Output of a DFT surrogate (not first-principles results).

| compound | symmetry | functional | result |
|---|---|---|---|
| Y₇Rh₂S₂ | Imm2, #44 | ML-r2SCAN meta-GGA | total DOS at the Fermi energy 0.559 per eV per atom |
| Mg₂Cu₉Bi | R-3m, #166 | ML-r2SCAN meta-GGA | interband imaginary permittivity ε″ at 1 eV 49.5 |
| Sn₃(AsO₄)F₃ | R3, #146 | ML-r2SCAN meta-GGA | largest longitudinal open-circuit electric field per unit uniaxial stress 299 mV m/N |
| K₄H₂O | C2/c, #15 | ML-r²SCAN+rVV10 shifted to the HSE06 gap | ideal PCE at 0.5 μm absorber thickness (direct transitions only) 0.5 % |
| Ba3Co6CuAs6P4 | P-62m | ML-r2SCAN meta-GGA | reflectance (λ = 550 nm) 44.2 % |
| Rb₃Br₂Cl | P4/mmm, #123 | ML-r²SCAN+rVV10 shifted to the HSE06 gap | optical anisotropy Δn (589 nm) 0.0012 |
| Al0.5Ga0.5Sb/In0.125Al0.1875Ga0.6875As0.125Sb0.875 on Si0.5Ge0.5(001) | - | ML-HSE06+SOC | estimated band gap of In₀.₁₂₅Al₀.₁₈₇₅Ga₀.₆₈₇₅As₀.₁₂₅Sb₀.₈₇₅ 0.525 eV |
| Ag3TaCl8 | C2/c | ML-r²SCAN+SOC | r²SCAN energy gap with spin-orbit interaction 1.26 eV |
| Ca₂LaSr₂Zn₂Si₄ | Immm, #71 | ML-r2SCAN meta-GGA | reflectance (λ = 450 nm) 43.5 % |
| In₀.₁₂₅Al₀.₃₁₂₅Ga₀.₅₆₂₅As/GaAs interface, (001) orientation, at the in-plane lattice constant of ZnSe | - | ML-HSE06+SOC | estimated band gap of In₀.₁₂₅Al₀.₃₁₂₅Ga₀.₅₆₂₅As 1.58 eV |
| Cs₂LiAlH₆ | Fm-3m, #225 | ML-r²SCAN shifted to the HSE06 gap | estimated absorption onset energy minus bandgap 1.047 eV |
| ordered BaIn₁.₅Ga₀.₅ | Pmm2, #25 | ML-r2SCAN meta-GGA | ρ0λ product 31.3 ×10⁻¹⁶ Ω m² |
| Na₄YNbO₆ | C2, #5 | ML-r²SCAN shifted to the HSE06 gap | index of refraction for c-polarized light (589 nm) 1.86 |
| Y6Si4IrPd | Pnma | ML-r2SCAN meta-GGA | largest site-resolved magnetic moment 0.068 μ_B |
| K₂PbUO₆ | Fm-3m, #225 | ML-r2SCAN meta-GGA | estimated lowest direct bandgap 1.95 eV |
| K₂TcH₉ | P-62m, #189 | ML-r2SCAN meta-GGA | hydrostatic d coefficient magnitude 0.00 pC/N |